Estimates from a network trained on simulations for materials that may not exist (not first-principles results):

When ScN (001) with a Sn (100) overlayer is calculated with ML-r²SCAN+rVV10 with HSE06 band edges, the electron barrier is -0.35 eV. When Co₂FeGa (110) on top of TiC (100) is calculated with ML-r²SCAN+rVV10 (remark: this method failed a lab check), the work of separation is 3.10 J/m². We ran ML-r²SCAN on the (010) surface of La3Zn2In (Cmmm) and found that its work function is 3.24 eV. When Sr-terminated SrVO₃ (001) with a Cu (001) overlayer is calculated with ML-r²SCAN+rVV10 (remark: this method failed a lab check), the work of separation is 1.00 J/m². We ran ML-r²SCAN+rVV10 with HSE06 band edges on LuPO₄ (110) grown on Ba₂NF (0001) and found that its valence offset (film less substrate) is -4.95 eV. When CuHg₂Pt₂ (I4/mmm) is calculated with ML-r²SCAN, the estimated band gap is 0.00 eV. We ran ML-r²SCAN+rVV10 with HSE06 band edges on tetragonal ZrO₂ (001) grown on KMgF₃ (100) and found that its valence offset (film less substrate) is 1.38 eV. We ran ML-r²SCAN with HSE06 band edges on a Cl-on-O substitution (ClO) in Mg₃O₄Zn (P4̄3m) (under the most favorable growth conditions for the defect) (remark: further charges may be stable) and found that its formation energy with Fermi level in mid gap is 0.29 eV. When Na2Sr7Al6F34 (C2/m) is calculated with ML-r²SCAN, the electronic permittivity is 2.04. When Al₅Hf₃Mo₂Nb₈Rh₆ (Cmmm) is calculated with ML-r²SCAN, the bulk modulus is 194 GPa. When Sc2Hf2O5 (P4/mmm) is calculated with ML-r²SCAN, the bulk modulus is 186 GPa. We ran ML-r²SCAN with HSE06's shift on amorphous Se₅₇Ag₃₀Si₁₃ (remark: a learned potential made the glass; this method failed a lab check) and found that its estimated Tauc gap is 1.29 eV. We ran ML-r²SCAN+rVV10 on Pnma Ni2Si(001) on Fm-3m GeTe(100) (remark: this method failed a lab check) and found that its work of separation is 1.93 J/m². We ran ML-r²SCAN+U on Co₁₀NiO₁₈Pr (P4̄3n) (remark: without LO-TO splitting) and found that its highest zone-center phonon is 711 cm-1. When bilayer InOBr is calculated with ML-r²SCAN+rVV10 (remark: this method failed a lab check), the work of separation is 0.214 J/m². When Co₇₈B₁₅Ta₇ glass is calculated with ML-r²SCAN (remark: a learned potential made the glass), the formation energy is 0.04 eV/atom. We ran ML-HSE06 on C₂₈H₂₂CoN₈O₆ (P1̄) and found that its estimated band gap is 3.43 eV. When Pt (100) on a SnO₂ (110) substrate is calculated with ML-r²SCAN+rVV10 with HSE06 band edges (remark: this method failed a lab check), the electron barrier is 0.19 eV. When the Al₀.₈₁₂₅Ga₀.₁₈₇₅As₀.₀₆₂₅Sb₀.₉₃₇₅/In₀.₉₃₇₅Al₀.₀₆₂₅As interface, strained to GaSb (001) is calculated with ML-HSE06 + spin-orbit coupling (remark: this method failed a lab check), the hole barrier from the first layer into the second is 0.25 eV. When LaIn2 on β-Ga2O3(001) is calculated with ML-r²SCAN with HSE06 band edges (remark: this method failed a lab check), the electron barrier is -0.03 eV. We ran ML-r²SCAN+rVV10 with HSE06 band edges on ML ZrSe₂ in contact with Mg (101̄0) (remark: this method failed a lab check) and found that its electron barrier is 0.21 eV. When ZnTe (110) on top of Ba₂ZrS₄ (001) is calculated with ML-r²SCAN+rVV10 (remark: this method failed a lab check), the work of separation is 0.37 J/m². When Mg₅NiPd₆ (Immm) is calculated with ML-r²SCAN, the estimated band gap is 0.00 eV. We ran ML-r²SCAN+rVV10 on amorphous Ba27In11Sn37Si25 (remark: a learned potential made the glass) and found that its density is 5.25 g/cm³.